{"compound": "cubic Ni5CoSe8", "space_group": "F-43m, No. 216", "method": "ML-DFT-r2SCAN", "elastic constant (C44) [GPa]": 40}
{"compound": "hexagonal La5Si3", "space_group": "P6_3/mcm, No. 193", "method": "ML-DFT-r2SCAN", "elastic constant (C44) [GPa]": 27}
{"compound": "orthorhombic Co2Ni6Zn", "space_group": "Immm, No. 71", "method": "ML-DFT-r2SCAN", "elastic constant (C44) [GPa]": 128}
{"compound": "tetragonal NiSr2F6", "space_group": "P4_2/mnm, No. 136", "method": "ML-r²SCAN+U", "elastic constant (C44) [GPa]": 18}
{"compound": "monoclinic Nb4Ta2C5", "space_group": "C2/m, No. 12", "method": "ML-DFT-r2SCAN", "elastic constant (C44) [GPa]": 171}
{"compound": "tetragonal BaMgGa3", "space_group": "I-4m2, No. 119", "method": "ML-DFT-r2SCAN", "elastic constant (C44) [GPa]": 45}
{"compound": "La3Y3SeN3O2", "space_group": "P-3m1", "method": "ML-DFT-r2SCAN", "elastic constant (C44) [GPa]": 85}
{"compound": "V6GeAs", "space_group": "Pm-3", "method": "ML-DFT-r2SCAN", "elastic constant (C44) [GPa]": 89}
{"compound": "tetragonal Nb3Ga4", "space_group": "I4/mmm, No. 139", "method": "ML-DFT-r2SCAN", "elastic constant (C44) [GPa]": 92}
{"compound": "tetragonal LaGa12", "space_group": "I4/mmm, No. 139", "method": "ML-DFT-r2SCAN", "elastic constant (C44) [GPa]": 18}
{"compound": "tetragonal Y5CuSb4", "space_group": "P4/mmm, No. 123", "method": "ML-DFT-r2SCAN", "elastic constant (C44) [GPa]": 26}
{"compound": "tetragonal Pt2NiSi", "space_group": "I4/mmm, No. 139", "method": "ML-DFT-r2SCAN", "elastic constant (C44) [GPa]": 72}
{"compound": "tetragonal MgTa4Co5", "space_group": "P4/mmm, No. 123", "method": "ML-DFT-r2SCAN", "elastic constant (C44) [GPa]": 93}
{"compound": "LaAl3(BO3)4", "space_group": "R32", "method": "ML-DFT-r2SCAN", "elastic constant (C44) [GPa]": 70}
{"compound": "tetragonal CaAg2SiS4", "space_group": "I-42m, No. 121", "method": "ML-DFT-r2SCAN", "elastic constant (C44) [GPa]": 11}
{"compound": "rhombohedral Zn3Tl2Te6", "space_group": "R3, No. 146", "method": "ML-r²SCAN+rVV10", "elastic constant (C44) [GPa]": 14}